Approximate values from a learned model for possibly hypothetical materials (not first-principles results).

Calculations on C16H14MnN6S4 in P-1 with ML-r2SCAN+rVV10 yield an elastic constant (C44) of 7.4 GPa.

Calculations on La₃TiAl₂₁FeAu₁₁ in #65 with ML-DFT-r2SCAN yield a largest atomic moment of 1.95 μB.

With ML-r2SCAN+rVV10, we obtain for the platinum diselenide (0001)/Ti₉Se₂(010) interface a contact potential of 0.92 eV.

Calculations on HfCuAu₂ in #59 with ML-DFT-r2SCAN yield a universal anisotropy index of 0.89.

With ML-DFT-r2SCAN, we obtain for Hf₃Au₂Al₄ in #12 a daylight through a 10 nm film of 25.4 %.

With ML-DFT-r2SCAN, we obtain for CuNi₃AgPd₆Au₃ in #162 an interband ε2 (1.5 eV) of 24.3.

With ML-DFT-r2SCAN, we obtain for Ca11W5 in C2/m a hydrostatic bulk modulus of 28 GPa.

With ML-DFT-r2SCAN, we obtain for EuIrAl₄Si₂ in #123 a rms Fermi velocity of 4.92 ×10⁵ m/s.

With ML-DFT-r2SCAN, we obtain for K₂PbV₄O₁₂ in #82 a largest longitudinal d of 13.0 pC/N.

Calculations on CaLaCuTeS2 in Cmcm with ML-r2SCAN+rVV10 shifted to the HSE06 gap yield a birefringence at long wavelengths of 0.096.

With ML-DFT-HSE06, we obtain for Mg3ZrHf2N6 in C2/m a reflectance below the gap of 0.198.

With ML-DFT-r2SCAN, we obtain for Ba₆In₃Si₂Ge in #38 an interband ε2 (3 eV) of 11.0.

With ML-DFT-r2SCAN, we obtain for SrRuSn₄ in #51 an interband ε2 (1.25 eV) of 24.5.

Calculations on Ba₂AgGa in #160 with ML-r2SCAN+rVV10 yield an interband ε2 (1.25 eV) of 25.6.

Calculations on Ra₂OClI in #156 with ML-r2SCAN+SOC yield a valence spin splitting of 13.87 meV.

With ML-DFT-r2SCAN, we obtain for Zr6TiBi2 in P-62m an interband ε2 (0.5 eV) of 63.

With ML-DFT-r2SCAN, we obtain for NbPt₆Al in #123 a resistivity times mean free path of 45.0 ×10⁻¹⁶ Ω m².

With ML-DFT-r2SCAN, we obtain for LaSc₂Sn₃ in #123 a reflectance (450 nm) of 49.1 %.

Calculations on Tl6CoF8 in R-3m with ML-r2SCAN+U yield a hole density of states mass of 7.2 m_e.

With ML-DFT-r2SCAN, we obtain for LiMg2TaTe3Se in P2/m a daylight through a 10 nm film of 66.3 %.

With ML-DFT-r2SCAN, we obtain for Y₃CuZn in #148 a universal anisotropy index of 0.262.

Calculations on Na₂Sr₅CaSbP₅ in #36 with ML-r2SCAN+rVV10 and r2SCAN yield a total infrared intensity of 5210 km/mol.

With ML-DFT-r2SCAN, we obtain for Hf3CuGe5SbTe3 in Cm a lead of parallel spins over the best other order of -1 meV per magnetic atom.

With ML-r2SCAN+rVV10, we obtain for Zn₄In₈Te₉Se₇ in #1 a predicted least direct gap with spin-orbit coupling of 1.06 eV.